Estimated by a model fitted to DFT

{"formula": "I41/amd Mo2N(101) on P-3m1 Ti2O(01-11)", "xc": "estimated r2SCAN+rVV10", "work of separation [J/m²]": 3.7}
{"formula": "film of Re (0001) on V-ended SrVO3 (001) (cubic perovskite type)", "xc": "estimated r2SCAN+rVV10", "remark": "this method has passed no lab check, and failed one on pairs that react", "work of separation [J/m²]": 1.96}
{"formula": "R-3m KDyS2(0001) on I41/amd ScVO4(100)", "xc": "estimated r2SCAN+rVV10", "work of separation [J/m²]": 0.33}
{"formula": "P6/mmm BaAg5(0001) on P63/mmc RhTe(10-10)", "xc": "estimated r2SCAN+rVV10", "work of separation [J/m²]": 1.16}
{"formula": "PbFCl-type LaSF (101)/orthorhombic AgCuS (110)", "xc": "estimated r2SCAN+rVV10", "work of separation [J/m²]": 0.95}
{"formula": "Co(0001) on Na2O(110) (antifluorite structure)", "xc": "estimated r2SCAN+rVV10", "remark": "this method failed a lab check: a work of adhesion's change between two substrates", "work of separation [J/m²]": 1.22}
{"formula": "Fd-3m LuRh2(111) on Fm-3m YN(100)", "xc": "estimated r2SCAN+rVV10", "remark": "this method failed a lab check: work of separation", "work of separation [J/m²]": 1.98}
{"formula": "orthorhombic YGe (010)/cubic InSb (100)", "xc": "estimated r2SCAN+rVV10", "remark": "this method failed a lab check: work of separation", "work of separation [J/m²]": 1.31}
{"formula": "cubic Fe (100)/tetragonal CuAl2 (101)", "xc": "estimated r2SCAN+rVV10", "work of separation [J/m²]": 3.67}
{"formula": "orthorhombic CaAg (001)/orthorhombic Ir2Si (100)", "xc": "estimated r2SCAN+rVV10", "work of separation [J/m²]": 2.95}
{"formula": "cubic HfN (100)/tetragonal FePd (101)", "xc": "estimated r2SCAN+rVV10", "work of separation [J/m²]": 2.62}
{"formula": "NaCl-type TbAs (100)/antiferroelectric PbZrO3 (100)", "xc": "estimated r2SCAN+rVV10", "remark": "this method failed a lab check: work of separation", "work of separation [J/m²]": 0.78}
{"formula": "hexagonal TaB2 (0001)/orthorhombic YCrO3 (110)", "xc": "estimated r2SCAN+rVV10", "remark": "this method failed a lab check: work of separation", "work of separation [J/m²]": 2.56}
{"formula": "P-3m1 SiTe2(10-10) on Fm-3m Cs2TeCl6(110)", "xc": "estimated r2SCAN+rVV10", "remark": "this method failed a lab check: work of separation", "work of separation [J/m²]": 0.15}
{"formula": "Fm-3m TiC(100) on I4/mcm Zr2Ni(101)", "xc": "estimated r2SCAN+rVV10", "work of separation [J/m²]": 2.8}
{"formula": "cubic YIr2 (111)/monoclinic NbAs2 (001)", "xc": "estimated r2SCAN+rVV10", "work of separation [J/m²]": 3.54}